Estimates for ideal, clean interfaces

ML-estimated r²SCAN+rVV10 gives P63/mcm Hf5Ge3(10-10) on a Fm-3m K2Se(110) substrate (remark: this method failed a lab check: work of separation) a W_sep of 1.2 J/m2. ML-estimated r²SCAN+rVV10 gives Pm-3m ScPt3(100) on a P-3m1 MgAl2C2(0001) substrate (remark: this method failed a lab check: work of separation) a W_sep of 3.2 J/m2. ML-estimated r²SCAN+rVV10 gives P63/mcm Zr5Si3(0001) on a Fm-3m NiSi2(111) substrate a W_sep of 3.4 J/m2. ML-estimated r²SCAN+rVV10 gives P-62m Pd2Si(10-10) on an I4/mmm Bi2O2Se(112) substrate (remark: this method failed a lab check: work of separation) a W_sep of 1.3 J/m2.